Estimated by a model fitted to DFT

SiC (space group P6<sub>3</sub>mc), vacancy-assisted diffusion of substitutional indium on carbon sites, 4H, q = 0 by estimated DFT-r2SCAN -> migration barrier 6 eV